## amorphous N29Si50C21 at 2.584 g/cm³
ML-r2SCAN+rVV10 results
remark: a learned potential made the glass
formation energy relative to the pure elements: -0.34 eV/atom

## amorphous Si80Y11Sr9 oxide
ML-r2SCAN+rVV10 results
remark: a learned potential made the glass
formation energy relative to the pure elements: -3.10 eV/atom

## amorphous lead tellurium silicon oxide (Pb0.8Te0.12Si0.08O1.2)
ML-r2SCAN+rVV10 results
remark: a learned potential made the glass
formation energy relative to the pure elements: -1.42 eV/atom

## amorphous IGTO (In:Sn:Ga = 53:25:22)
ML-r2SCAN+rVV10 results
remark: a learned potential made the glass
formation energy relative to the pure elements: -1.82 eV/atom

## amorphous Ca75Al25 oxynitride with 39% N
ML-r2SCAN+rVV10 results
remark: a learned potential made the glass
formation energy relative to the pure elements: -2.24 eV/atom

## amorphous Si78Ca22 oxynitride with 73% N
ML-r2SCAN+rVV10 results
remark: a learned potential made the glass
formation energy relative to the pure elements: -1.67 eV/atom

## amorphous hafnium zirconium zinc oxide (Hf0.81Zr0.14Zn0.05O1.95)
ML-r2SCAN+rVV10 results
remark: a learned potential made the glass
formation energy relative to the pure elements: -3.65 eV/atom

## amorphous Si0.537C0.305N0.159:H (18 at.% H, ρ = 1.949 g/cm³)
ML-r2SCAN+rVV10 results
remark: a learned potential made the glass
formation energy relative to the pure elements: -0.05 eV/atom

## amorphous Hf89Ta11 oxide
ML-r2SCAN+rVV10 results
remark: a learned potential made the glass
formation energy relative to the pure elements: -3.65 eV/atom

## amorphous TiSiON (27.3 at.% Ti, 11.2 at.% Si, 30.8 at.% O and 30.8 at.% N)
ML-r2SCAN+rVV10 results
remark: a learned potential made the glass
formation energy relative to the pure elements: -2.25 eV/atom

## amorphous niobium silicon aluminum oxide (Nb0.71Si0.22Al0.07O2.32)
ML-r2SCAN+rVV10 results
remark: a learned potential made the glass
formation energy relative to the pure elements: -2.88 eV/atom

## amorphous BaSiYON (20.6 at.% Ba, 19.7 at.% Si, 5.5 at.% Y, 26.6 at.% O and 27.7 at.% N)
ML-r2SCAN+rVV10 results
remark: a learned potential made the glass
formation energy relative to the pure elements: -2.20 eV/atom

## amorphous hafnium zirconium aluminum oxide (Hf0.79Zr0.15Al0.06O1.97)
ML-r2SCAN+rVV10 results
remark: a learned potential made the glass
formation energy relative to the pure elements: -3.70 eV/atom

## amorphous zinc indium tin aluminum oxide (Zn0.35In0.34Sn0.18Al0.13O1.415)
ML-r2SCAN+rVV10 results
remark: a learned potential made the glass
formation energy relative to the pure elements: -1.90 eV/atom

## amorphous H-N-Si-O (21 at.% N, 10 at.% Si and 5 at.% O, balance H, ρ = 2.432 g/cm³)
ML-r2SCAN+rVV10 results
remark: a learned potential made the glass
formation energy relative to the pure elements: -0.52 eV/atom

## amorphous aluminum silicon zirconium oxide (Al0.52Si0.33Zr0.15O1.74)
ML-r2SCAN+rVV10 results
remark: a learned potential made the glass
formation energy relative to the pure elements: -3.17 eV/atom